Machine-learning estimates, not calculations

At the ML-r²SCAN+rVV10 level, the MAX-phase Ti2AlN(0001)/rock-salt PaN(100) interface shows a work of separation W_sep of 2.89 J/m^2.
At the ML-r²SCAN+rVV10 level, Pm-3m SrMg(100) on Fm-3m CaF2(110) (remark: this method failed a lab check: work of separation) shows a work of separation W_sep of 0.67 J/m^2.
At the ML-r²SCAN+rVV10 level, In(101) on rock salt-type ScN(001) (remark: this method failed its lab check) shows a work of separation W_sep of 0.86 J/m^2.
According to ML-r²SCAN+rVV10, the trigonal Ti2O(0001)/cubic SrCl2(111) interface (remark: this method failed a lab check: work of separation) has a work of separation W_sep of 0.81 J/m^2.
At the ML-r²SCAN+rVV10 level, the monoclinic BiVO4(010)/orthorhombic Sr3As4(110) interface shows a work of separation W_sep of 0.91 J/m^2.
At the ML-r²SCAN+rVV10 level, Ni(001) on SrSnO3(001) (orthorhombic perovskite structure) (remark: this method failed a lab check: a work of adhesion's change between two substrates) shows a work of separation W_sep of 2.3 J/m^2.
According to ML-r²SCAN+rVV10, the trigonal Hf2N2S(0001)/cubic BaS(100) interface has a work of separation W_sep of 0.76 J/m^2.
At the ML-r²SCAN+rVV10 level, R-3m Bi2Te3(0001) on Fm-3m GeTe(111) shows a work of separation W_sep of 0.42 J/m^2.
At the ML-r²SCAN+rVV10 level, the cubic TiC(100)/cubic MgRh2O4(100) interface (remark: this method failed a lab check: work of separation) shows a work of separation W_sep of 2.64 J/m^2.
According to ML-r²SCAN+rVV10, the CsCl-type YbIn(110)/orthorhombic Cu3Sn(001) interface has a work of separation W_sep of 1.97 J/m^2.
At the ML-r²SCAN+rVV10 level, the B2 HoRh(111)/cubic CoSi2(111) interface shows a work of separation W_sep of 3.78 J/m^2.
According to ML-r²SCAN+rVV10, Pbcn W2C(010) on P-31m SrSb2O6(11-20) (remark: this method failed a lab check: work of separation) has a work of separation W_sep of 3.88 J/m^2.